Estimated by a model fitted to DFT

P-421c Pd4Se(100) on Fd-3m LaRu2(100) was studied in ML-r2SCAN+rVV10, where its W_sep equals 3.86 J/m2.

Within ML-r2SCAN+rVV10, Ir(001) on Sn-terminated CaSnO₃(010) (orthorhombic perovskite structure) (remark: this method failed a lab check: a work of adhesion's change between two substrates) is found to have a W_sep of 2.59 J/m2.

Within ML-r2SCAN+rVV10, Ca(111) on Al2O3(0001) (corundum structure) (remark: this method failed a lab check: a work of adhesion's change between two substrates) is found to have a W_sep of 1.65 J/m2.

W₅Si₃(101) on top of tetragonal MoO₂(101) was studied in ML-r2SCAN+rVV10, where its W_sep equals 3.24 J/m2.

Within ML-r2SCAN+rVV10, Pd(001) on MoB(112) (α-MoB structure) (remark: this method has passed no lab check, and failed one on pairs that react) is found to have a W_sep of 4.12 J/m2.

Within ML-r2SCAN+rVV10, TmIn₃(100) on top of BPO₄(100) (remark: this method failed a lab check: work of separation) is found to have a W_sep of 0.86 J/m2.

Within ML-r2SCAN+rVV10, V₂AlC(0001) on top of LaPb₃(111) is found to have a W_sep of 2.92 J/m2.

Within ML-r2SCAN+rVV10, Pmmn Cu3Sn(001) on I4/mmm Sr3Ti2O7(001) (remark: this method failed a lab check: work of separation) is found to have a W_sep of 0.69 J/m2.

Cs₂HgO₂(110) on top of tetragonal BaTiO₃(110) was studied in ML-r2SCAN+rVV10, where its W_sep equals 0.68 J/m2.

Within ML-r2SCAN+rVV10, CaO(100) on top of Pr₂O₂Te(101) is found to have a W_sep of 0.7 J/m2.

Al(111) on top of Fe₃Al(100) was studied in ML-r2SCAN+rVV10, where its W_sep equals 3.59 J/m2.

YIr₂(111) on top of TaSi₂(0001) was studied in ML-r2SCAN+rVV10, where its W_sep equals 4.03 J/m2.

Within ML-r2SCAN+rVV10, CuAu(101) on MoSi₂(001) (molybdenum disilicide structure) (remark: this method has passed no lab check, and failed one on pairs that react) is found to have a W_sep of 2.8 J/m2.

I-4 Ni3P(110) on Ccce AuSn4(010) was studied in ML-r2SCAN+rVV10, where its W_sep equals 1.65 J/m2.

CoAsS(100) on top of WO₃(001) was studied in ML-r2SCAN+rVV10, where its W_sep equals 0.84 J/m2.

ScB₁₂(100) on top of HfC(100) was studied in ML-r2SCAN+rVV10, where its W_sep equals 3.17 J/m2.